Estimated by a model fitted to DFT

Within ML-predicted r2SCAN+rVV10, Hf2Si(001) with a CuAl(001) overlayer is found to have a work of separation of 3.77 J/m2.

La4Ti3O12(01-12) with an ErMg(110) overlayer was studied in ML-predicted r2SCAN+rVV10 (remark: this method failed a lab check: work of separation), where its work of separation equals 1.77 J/m2.

Within ML-predicted r2SCAN+rVV10, CuAu3(111) with a NbSi2(0001) overlayer is found to have a work of separation of 2.95 J/m2.

Within ML-predicted r2SCAN+rVV10, Na(110) with a Nb4AlC3(0001) overlayer is found to have a work of separation of 1.36 J/m2.

Ta(110) with a TaAs(001) overlayer was studied in ML-predicted r2SCAN+rVV10, where its work of separation equals 5.19 J/m2.

Within ML-predicted r2SCAN+rVV10, Th2N2Te(103) with a Ti2AlC(0001) overlayer (remark: this method failed a lab check: work of separation) is found to have a work of separation of 2.37 J/m2.

Within ML-predicted r2SCAN+rVV10, Ni3Si(111) with a ScPt3(111) overlayer is found to have a work of separation of 3.87 J/m2.

Within ML-predicted r2SCAN+rVV10, Sr4P2O(101) with a Cu(111) overlayer (remark: this method failed a lab check: work of separation) is found to have a work of separation of 1.47 J/m2.